Predictions of a model fitted to DFT for real and hypothetical materials (not first-principles results).

| crystal | symmetry | case | method | result |
|---|---|---|---|---|
| Ac2HfMgTe6 | P2_1/c | (010) surface plane | an ML model of the study of adsorption in HSE06+D4 (starting from r2SCAN+rVV10's structures) | energy of adsorption of CO from the D4-corrected HSE06 hybrid functional -0.7 eV |
| Ag2La5N2 | Ima2 | (010) surface plane | ML-r2SCAN meta-GGA | ΔE_H* (r2SCAN) -0.9 eV |